{"compound": "BaSrCeGeO6", "space_group": "P1", "method": "ML-r2SCAN", "average speed of sound [km/s]": 3.36}
{"compound": "Sm₄Si₃Ag₂GePd₂", "space_group": "R3m", "method": "ML-r2SCAN", "Debye temperature [K]": 292}